Estimates for ideal, clean interfaces

We ran ML-r2SCAN+rVV10 on Fm-3m AcH2 (110) covered by R-3m PdCoO2 (01-12) and found that its work of interfacial separation is 2.26 J/m^2.

When Pm-3m MgAu (111) covered by I4/mcm V5Si3 (110) is calculated with ML-r2SCAN+rVV10, the work of interfacial separation is 2.72 J/m^2.

We ran ML-r2SCAN+rVV10 on P63mc CuI (0001)B covered by P63/mmc C (0001) (remark: this method failed a lab check: work of separation) and found that its work of interfacial separation is 0.22 J/m^2.

When the baddeleyite-structured ZrO2 (111)–Re (0001) interface is calculated with ML-r2SCAN+rVV10 (remark: this method failed a lab check: a work of adhesion's change between two substrates), the work of separation (WoS) is 1.61 J/m^2.

We ran ML-r2SCAN+rVV10 on Pm-3m ThRh3 (110) covered by Pnma PdSi (011) and found that its work of interfacial separation is 4.3 J/m^2.

We ran ML-r2SCAN+rVV10 on P4/nmm LaCuOSe (102) covered by Im-3m Nb (100) (remark: this method failed a lab check: work of separation) and found that its work of interfacial separation is 2.11 J/m^2.

When Cmc21 Ge2ON2 (110) covered by Pm-3m PrHg (110) is calculated with ML-r2SCAN+rVV10 (remark: this method failed a lab check: work of separation), the work of interfacial separation is 2.44 J/m^2.

When F-43m ErAuSn (110) covered by P63/mmc ZrNi3 (0001) is calculated with ML-r2SCAN+rVV10 (remark: this method failed a lab check: work of separation), the work of interfacial separation is 3.08 J/m^2.

When P4mm BaTiO3 (100) covered by I41/amd WB (001) is calculated with ML-r2SCAN+rVV10 (remark: this method failed a lab check: work of separation), the work of interfacial separation is 1.66 J/m^2.

We ran ML-r2SCAN+rVV10 on Pmn21 Ag3PS4 (010) covered by P-3m1 MgBr2 (0001) and found that its work of interfacial separation is 0.22 J/m^2.

We ran ML-r2SCAN+rVV10 on P63/m PrBr3(11-20) on Pbcn AlTaO4(010) and found that its work of interfacial separation is 0.27 J/m^2.

When Fm-3m SrSe (100) covered by P63/mmc BN (0001) is calculated with ML-r2SCAN+rVV10, the work of interfacial separation is 0.31 J/m^2.

We ran ML-r2SCAN+rVV10 on P-4m2 InGaAs2 (001) [zincblende (100)] covered by Fd-3m ScNi2 (111) (remark: this method failed a lab check: work of separation) and found that its work of interfacial separation is 2.71 J/m^2.

When Fm-3m Cs2PtCl6 (100) covered by P63/mmc Re (0001) is calculated with ML-r2SCAN+rVV10 (remark: this method failed a lab check: work of separation), the work of interfacial separation is 0.41 J/m^2.

We ran ML-r2SCAN+rVV10 on P-3m1 TiTe2(0001) on C2/c Ba2ZnO3(001) (remark: this method failed a lab check: work of separation) and found that its work of interfacial separation is 0.4 J/m^2.

We ran ML-r2SCAN+rVV10 on P63/mmc Na3P (0001) covered by P2/c YTaO4 (001) and found that its work of interfacial separation is 0.52 J/m^2.

We ran ML-r2SCAN+rVV10 on Cmmm Nb5B6 (010) covered by P42/mnm IrO2 (110) and found that its work of interfacial separation is 5.1 J/m^2.

When R-3m NaLuS2 (10-14) covered by F-43m BeTe (100) is calculated with ML-r2SCAN+rVV10, the work of interfacial separation is 0.92 J/m^2.

We ran ML-r2SCAN+rVV10 on Fm-3m K2Te (111) covered by I4/mmm In (101) (remark: this method failed a lab check: work of separation) and found that its work of interfacial separation is 0.33 J/m^2.

We ran ML-r2SCAN+rVV10 on 4H SiC (10-10) covered by Pm-3m TbMg (110) (remark: this method failed a lab check: work of separation) and found that its work of interfacial separation is 3.21 J/m^2.

We ran ML-r2SCAN+rVV10 on Nb(110) on PtSi(210) (MnP structure) (remark: this method has passed no lab check, and failed one on pairs that react) and found that its work of separation (WoS) is 3.56 J/m^2.

We ran ML-r2SCAN+rVV10 on P-421m BaS3 (101) covered by Im-3m Nb (110) (remark: this method failed a lab check: work of separation) and found that its work of interfacial separation is 3.29 J/m^2.

When P6/mmm YSi2 (11-20) covered by R-3m Pt3Te4 (0001) is calculated with ML-r2SCAN+rVV10, the work of interfacial separation is 0.8 J/m^2.

We ran ML-r2SCAN+rVV10 on R3m NiS (11-20) covered by Fm-3m Ir (100) and found that its work of interfacial separation is 3.15 J/m^2.